Estimates, from a fitted model

Just to confirm, the room-temperature ML-estimated electron work function of NiPdO2 is 6.85 eV. Panel (b): TbSeBr, room-temperature ML-estimated electron work function 4.57 eV.